# Values estimated by a neural network for possibly hypothetical materials (not first-principles results)

1. orthorhombic radium cadmium arsenide Ra2CdAs2(110) surface [#36]: ML-r2SCAN+rVV10 ionisation energy 3.02 eV
2. LiCrAs2O7 [C2], (20-1) surface: ML-r2SCAN+U ionisation energy 6.96 eV
3. LiYSiO4 [Pnma], (112) surface: ML-r2SCAN ionisation energy 6.25 eV
4. Gd2ThSiON4 [I4/mcm], (101) surface: ML-r2SCAN ionisation energy 4.46 eV
5. rhombohedral Hg2Fe3Sr4BO12(01-15) surface [#160]: ML-r2SCAN ionisation energy 4.56 eV
6. cubic In2Sr3Ge3O12(110) surface [#230]: ML-r2SCAN ionisation energy 5.35 eV
7. tetragonal cesium rubidium mercury antimonide Cs7RbHg8Sb8(100) surface [#139]: ML-r2SCAN ionisation energy 3.17 eV
8. Cs2BaV2O7 [R-3m], (11-23) surface: ML-r2SCAN ionisation energy 5.57 eV
9. monoclinic indium aluminum phosphide In7AlP8(102) surface [#5]: ML-r2SCAN+rVV10 ionisation energy 5.51 eV
10. Gd3Mn2Sb3O14 [Cc], (33-1) surface: ML-r2SCAN+U ionisation energy 4.86 eV
11. Sr2ThO4 [Pbam], (130) surface: ML-r2SCAN ionisation energy 3.99 eV
12. Rb5AgP2 [Immm], (011) surface: ML-r2SCAN ionisation energy 1.72 eV
13. C12H11NO7 [P-1], (110) surface: ML-r2SCAN ionisation energy 6.10 eV
14. MgAl3SnN5 [I-4], (100) surface: ML-r2SCAN ionisation energy 4.98 eV
15. hexagonal cadmium zinc titanium oxide CdZnTi3O8(10-10) surface [#186]: ML-r2SCAN+U ionisation energy 7.03 eV
16. hexagonal AuBaK2BO3(11-23) surface [#194]: ML-r2SCAN ionisation energy 2.75 eV
17. monoclinic Mg2NbO4H(001) surface [#4]: ML-r2SCAN+rVV10 ionisation energy 5.28 eV
18. orthorhombic AcB2C5N(001) surface [#62]: ML-r2SCAN ionisation energy 3.38 eV
19. Te2WO6 [P41212], (112) surface: ML-r2SCAN+rVV10 ionisation energy 5.90 eV
20. orthorhombic potassium selenide K2Se2(201) surface [#55]: ML-r2SCAN ionisation energy 3.40 eV
21. monoclinic GaAsO4(11-1) surface [#13]: ML-r2SCAN ionisation energy 8.17 eV
22. orthorhombic Be2ReO(OH)C2(120) surface [#31]: ML-r2SCAN+rVV10 ionisation energy 4.68 eV
23. rhombohedral potassium zinc cadmium oxide K6ZnCd2O6(11-26) surface [#160]: ML-r2SCAN ionisation energy 2.61 eV
24. pyrochlore Mn2Sc2O7(211) surface: ML-r2SCAN+U ionisation energy 5.75 eV